Approximate values from a learned model for materials that may not exist (not first-principles results):

[ML-DFT-r2SCAN] monoclinic C4H7KO6 (space group Cc): electronic dielectric permittivity εel (r2SCAN meta-GGA) = 2.36
[ML-DFT-HSE06] monoclinic double perovskite CaMoO6Sr2: ion-clamped dielectric constant = 4.06
[ML-DFT-r2SCAN] orthorhombic AsO10RhScTa2 (space group I222): ion-clamped dielectric constant = 6.43
[ML-DFT-r2SCAN] monoclinic Li5O5Pa (space group C2/c): ion-clamped dielectric constant = 3.23
[ML-DFT-r2SCAN] orthorhombic Bi2CrS6Sb (space group Pmn2_1): electronic dielectric permittivity εel (r2SCAN meta-GGA) = 11.2
[ML-r2SCAN+U and PBEsol+U] monoclinic Cu3O24Ti4W5 (space group Cc): ion-clamped dielectric constant = 8.4
[ML-DFT-r2SCAN] orthorhombic Ga2N4SiSr (space group Pmn2_1): electronic dielectric permittivity εel (r2SCAN meta-GGA) = 5.05
[ML-r2SCAN+U and HSE06] orthorhombic Na2O4SiSr (space group Pmn2_1): ion-clamped dielectric constant = 2.52